Machine-learning estimates, not calculations

rutile GeO2, As on the Ge sublattice and Ca occupying one Ge site side by side by surrogate HSE06 => binding energy of the +2 complex 0.22 eV
bulk hexagonal BN, 1NN complex of the Cu interstitial with the N monovacancy by surrogate HSE06 (remark: shallow levels aren't counted) => +1/0 level relative to the VBM 2.5 eV
4H-SiC, Bi on C's site next to Cl on C's site by ML-estimated HSE06 => pair binding energy (Bi_C(+1) + Cl_C(0) → Bi_C–Cl_C(+1)) 0.59 eV
θ-Al2O3 [C2/m], N atom occupying an O site next to a Ta atom occupying an Al site by ML-predicted HSE06 (remark: shallow levels aren't counted) => ε(+1/0) above the valence band maximum 4.91 eV
Ge, vacancy-mediated F_Ge (V_Ge partner) carrying total charge -1, diamond-cubic by ML-estimated r2SCAN => long-range migration barrier 1.65 eV
wurtzite AlN [P63mc], single O atom replacing N directly beside substitutional Se on the N site by estimated HSE06 => binding energy (positive if they attract) (Fermi level at mid-gap) -0.43 eV
silicon, Co at an interstitial site in the first coordination shell of substitutional S on the Si site by ML-estimated HSE06 (remark: shallow levels aren't counted) => +1/0 level below the conduction band minimum 0.13 eV
diamond (C), Se on C's site next to Se on C's site by estimated HSE06 => Fermi-level-dependent binding energy at mid-gap 0.39 eV
ZrO2, Mo on interstitial sites in charge state +3, monoclinic by surrogate r2SCAN => kinetic barrier to long-range diffusion 2.48 eV
beta-Ga2O3, complex of a single C atom replacing O and a single W atom replacing Ga at nearest-neighbour separation by estimated HSE06 (remark: shallow levels aren't counted) => transition level above valence band (0/-1) 3.72 eV
crystalline InGaZnO4, with Ga and Zn ordered in rows, Sc substituting for Zn next to a Mn interstitial by ML-predicted HSE06 => association energy for Sc_Zn(+1) + Mn_i(+3) → Sc_Zn–Mn_i(+4) -1.09 eV
ferroelectric orthorhombic HfO₂, pair made of a Mg atom occupying a Hf lattice site and an interstitial vanadium atom by estimated DFT-HSE06 (remark: shallow levels aren't counted) => transition level (3−/4−) above Ev 5.85 eV
zinc-blende GaAs, Ga on As's site next to Mg on Ga's site by ML-estimated HSE06 => fixed-charge binding energy (q = 0) 0.71 eV
zinc-blende ZnS [F-43m], Ti on Zn's site next to interstitial H by ML-estimated HSE06 (remark: shallow levels aren't counted) => +3/+2 thermodynamic level below the CBM 2.55 eV
cubic GaSb, N on Sb's site next to Nb on Ga's site by ML-estimated HSE06 => binding energy at E_F = the conduction band's bottom 0.4 eV
wurtzite GaN, Si on the Ga site paired with the Ga vacancy by surrogate HSE06 => fixed-charge binding energy for Si_Ga(+1) + v_Ga(0) → Si_Ga–v_Ga(+1) 0.42 eV
β-Si3N4, substitutional As on the Si site next to As on the N sublattice by ML-estimated HSE06 => binding energy (positive if they attract) (As_N(+1) + As_Si(+1) → As_N–As_Si(+2)) -0.12 eV
cubic GaP, Na at a site normally held by Ga and the Ca_Ga substitutional defect side by side by ML-predicted HSE06 => binding energy associated with Ca_Ga(-1) + Na_Ga(0) + h⁺ → Ca_Ga–Na_Ga(0) 0.46 eV
zinc-blende ZnTe, As on Zn's site next to Cd on Zn's site by estimated HSE06 => binding energy (positive if they attract) (As_Zn(+1) + Cd_Zn(0) → As_Zn–Cd_Zn(+1)) 0.16 eV
α-quartz SiO2, 1NN complex of substitutional Zn on the Si site with the F_i defect by estimated HSE06 => fixed-charge binding energy for Zn_Si(0) + F_i(+1) → Zn_Si–F_i(+1) 1.2 eV
Si2N2O [Cmc21], C on Si's site next to Ti on Si's site by surrogate HSE06 (remark: shallow levels aren't counted) => ε(-1/-2) − E_V 5.67 eV
InP [F-43m], Bi migration by the interstitial mechanism, zinc-blende, charge +1 by surrogate r2SCAN => diffusion barrier 0.98 eV
hexagonal La2O3, 1NN complex of the Cr interstitial with the Cu-on-La substitution by estimated HSE06 (remark: shallow levels aren't counted) => +1/0 charge-state transition energy above the VBM 2.3 eV
SnO2 [P42/mnm], S interstitial [+4], rutile by surrogate r2SCAN => hopping barrier for long-range diffusion 1.62 eV
zircon, ZrSiO4, single Zr atom replacing O and Hf at a site normally held by Si on neighbouring sites by surrogate HSE06 (remark: shallow levels aren't counted) => -1/-2 charge-state transition energy above the VBM 5.82 eV